a La₃Te₄Ga₇(201̄) slab (space group C2/m, monoclinic) was studied in ML-r2SCAN+rVV10, where its vacuum work function equals 3.9 eV.
the β-AlInₓGa₁₋ₓO₃ (x = 0.25)–β-AlGaO₃ heterointerface, pseudomorphic on β-Al₀.₇₅Ga₁.₂₅O₃(2̄01) was studied in an ML model of a dielectric-dependent hybrid with spin–orbit coupling (remark: this method failed a lab check), where its valence band discontinuity ΔE_v (positive if higher in β-AlIn₀.₂₅Ga₀.₇₅O₃) equals 0.2 eV.
the PbS(100)/Sr₂Ta₂O₇(010) heterojunction was studied in ML-r2SCAN+rVV10 with HSE06 band edges, where its valence band discontinuity ΔE_v (positive if higher in PbS) equals 3.2 eV.
Within ML-r2SCAN+rVV10, glassy Zr₀.₆Si₀.₃₃Y₀.₀₇O₀.₈₆N₀.₇₃ (remark: a learned potential made the glass) is found to have a volumetric mass density of 4.8 g/cc.
Within an ML model of a dielectric-dependent hybrid with spin–orbit coupling, the β-Al₀.₂₅In₀.₂₅Ga₁.₅O₃–β-(AlₓGa₁₋ₓ)₂O₃ (x = 0.625) heterointerface, pseudomorphic on β-Ga₂O₃(010) (remark: this method failed a lab check) is found to have a conduction band discontinuity ΔE_c (positive if higher in β-Al₁.₂₅Ga₀.₇₅O₃) of 1.3 eV.
Within ML-r2SCAN, the (100) surface of V6GeAs (space group Pm-3) is found to have a hydrogen adsorption energy calculated with the r²SCAN functional of -1.1 eV.
Within ML-r2SCAN, Co₂NbIn (space group Fm3̄m, cubic) is found to have a rigidity modulus of 94 GPa.
Within ML-r2SCAN+rVV10, AgSbBr6 (space group C2/m) is found to have a hole effective mass m_h* of 1.3 m₀.
Y₂SiAt₂ (space group P3̄m1, trigonal) was studied in ML-HSE06, where its estimated band gap E_g equals 0.3 eV.
a V₆Cu₁₆Si₇(111) slab (space group Fm3̄m, cubic) was studied in ML-r2SCAN, where its specific surface energy equals 1.7 J m⁻².
A dilute Y solute in Ni (space group Fm-3m) was studied in ML-r2SCAN, where its dissolution energy from the elemental solute equals 0.7 eV.
Within ML-r2SCAN+rVV10 with HSE06 band edges, SnS monolayer supported on NiAl(110) (remark: this method failed a lab check) is found to have a barrier height Φ_Bn of 1.0 eV.
VSi2 on InAs(001) was studied in ML-r2SCAN, where its γ_int equals 1.6 J m⁻².
Within ML-r2SCAN, La₄Ga₃Cu (space group P4/mmm, tetragonal) is found to have a rigidity modulus of 25 GPa.
a CrW₇(312) slab (space group P4/mmm, tetragonal) was studied in ML-r2SCAN, where its specific surface energy equals 3.7 J m⁻².
Within ML-r2SCAN+rVV10 with HSE06 band edges, a film of In(101) on diamond-type C(111) is found to have a barrier height Φ_Bn of 3.8 eV.
glassy As₄₅S₄₂Ga₁₃ was studied in an ML model of a learned potential, where its volumetric mass density equals 3.6 g/cc.
Within ML-r2SCAN, Ti₃Si₂B₂P₆O₂₈ (space group P3̄1c, trigonal) (calculated at 300 K) is found to have an isotope-pure lattice thermal conductivity (LTC) of 3.0 W/m-K.
Within ML-r2SCAN+rVV10, a MnPt(001)/Nb₄O₅(100) stack (remark: this method failed a lab check) is found to have a work of separation per unit area of 3.6 J m⁻².
KNaMnH₉ (space group Pnma, orthorhombic) was studied in ML-r2SCAN, where its ΔE_f equals -0.2 eV atom⁻¹.
a BiSb₂Te₄(0001) slab (space group R3̄m, rhombohedral) was studied in ML-r2SCAN+rVV10, where its vacuum work function equals 4.3 eV.
glassy B₂O₃-SiO₂-TeO₂-Al₂O₃ (molar ratio 58.1:21:17.7:3.2) was studied in ML-r2SCAN (remark: a learned potential made the glass), where its dielectric constant κ (static) equals 4.7.
Ti2CoVO6 (space group C2/m) was studied in ML-HSE06, where its estimated band gap E_g equals 2.0 eV.
Within ML-r2SCAN+rVV10, CdGe₂Se₃ (space group Immm, orthorhombic) is found to have a ΔE_f of -0.3 eV atom⁻¹.
Within ML-r2SCAN+rVV10, CaInSiAs3 (space group Cc) is found to have a rigidity modulus of 20 GPa.
Within an ML model of a dielectric-dependent hybrid with spin–orbit coupling, β-In0.25Ga1.75O3/β-AlGaO3 on β-AlIn0.5Ga0.5O3(−201) (remark: this method failed a lab check) is found to have a valence band discontinuity ΔE_v (positive if higher in β-In₀.₂₅Ga₁.₇₅O₃) of 0.2 eV.
amorphous Sn37Si11Se52 was studied in ML-r2SCAN with HSE06's shift (remark: a learned potential made the glass; this method failed a lab check), where its estimated Tauc-plot optical bandgap equals 1.0 eV.
Within ML-HSE06, zinc thiogallate (space group P3̄m1, trigonal) is found to have a ΔE_f of -0.7 eV atom⁻¹.
Within ML-r2SCAN+rVV10, the (011) surface of C10H24AlN3 (space group P-1) is found to have a specific surface energy of 0.1 J m⁻².
La₂Ge₂Rh₃Au₄Se₄ (space group R3̄m, rhombohedral) was studied in ML-r2SCAN, where its bulk modulus equals 95 GPa.
Within ML-r2SCAN+rVV10 with HSE06 band edges, a Cl vacancy defect (v(Cl)) in NbTe₂Cl₂ (space group P1̄, triclinic) (remark: further charges may be stable) is found to have an ε(0/-) − E_v of 0.9 eV.
Within ML-r2SCAN, the SiO₂/crystalline Hf₃WC₄ interface (remark: a learned potential made the glass; this method failed a lab check) is found to have a metal gate effective work function of 3.8 eV.